ML estimates (not calculations):

Au5Sb4 (space group I4/m, no. 87), neutral gold-site vacancy (V_Au), Au-rich by ML-r2SCAN => defect formation energy 0.42 eV
Zr2YSi2 (space group C2/m, no. 12), neutral silicon-site vacancy (V_Si), Si-rich by ML-r2SCAN => defect formation energy 3.43 eV
Sm2WO6 (space group P4_2/mnm, no. 136), neutral tungsten-site vacancy (V_W), W-rich by ML-r²SCAN+U => defect formation energy 15.63 eV
C15H8Cl5NO (space group P-1, no. 2), neutral oxygen-site vacancy (V_O), O-rich by ML-r2SCAN => defect formation energy 2.99 eV
alpha-SnTe, neutral tin-site vacancy (V_Sn), Sn-rich by ML-r²SCAN+rVV10 => defect formation energy 0.24 eV
Y4Sc2O9 (space group P2_1/c, no. 14), neutral oxygen-site vacancy (V_O), O-rich by ML-r2SCAN => defect formation energy 6.67 eV
KBiO3 (space group Pm-3m, no. 221), neutral bismuth-site vacancy (V_Bi), Bi-rich by ML-r2SCAN => defect formation energy 7.83 eV
C9H17NO6 (space group P2_1, no. 4), neutral oxygen-site vacancy (V_O), O-rich by ML-r²SCAN+rVV10 => defect formation energy 2.87 eV
Y2Pd2V15 (space group R-3m, no. 166), neutral palladium-site vacancy (v_Pd), Pd-rich by ML-r2SCAN => defect formation energy 3.26 eV
La2Sc2N3 (space group C2/m, no. 12), neutral nitrogen-site vacancy (V_N), N-rich by ML-r2SCAN => defect formation energy 4.37 eV
Hf2SiC (space group P63/mmc), neutral C vacancy, C-rich by ML-r2SCAN => defect formation energy 3.25 eV
Ba2Pt4Rh2O15 (space group P312), neutral O vacancy, O-rich by ML-r²SCAN+U => defect formation energy 1.51 eV
Zr37MnCu2N40 (space group I4mm, no. 107), neutral nitrogen-site vacancy (V_N), N-rich by ML-r2SCAN => defect formation energy 0.90 eV
NiAl2HfSe6 (space group C2, no. 5), neutral selenium-site vacancy (V_Se), Se-rich by ML-r2SCAN => defect formation energy 2.63 eV
BaPt2Pb2 (space group P2/m, no. 10), neutral platinum-site vacancy (V_Pt), Pt-rich by ML-r2SCAN => defect formation energy 0.58 eV
Ti16O31 (space group Amm2, no. 38), neutral titanium-site vacancy (V_Ti), Ti-rich by ML-r2SCAN => defect formation energy 3.69 eV